Surrogate-model predictions

At the ML-estimated HSE level, a vacancy of Si next to interstitial K in 3C-SiC [F-43m] shows a binding energy for neutral pair from neutral constituents (positive = bound) of 2.87 eV.
According to estimated HSE, B_Hf–Lu_Hf in ferroelectric orthorhombic hafnia has a binding energy for Fermi level in the middle of the gap (positive = bound) of 0.14 eV.